{"formula": "ordered Cd0.8Zn0.2O", "sg": "Cmc21", "case": "(010) facet", "xc": "ML-r²SCAN", "ionization energy [eV]": 5.7}
{"formula": "Be3 Li1 Na1 O4", "sg": "I4/m", "case": "(110) facet", "xc": "ML-r²SCAN", "ionization energy [eV]": 4.6}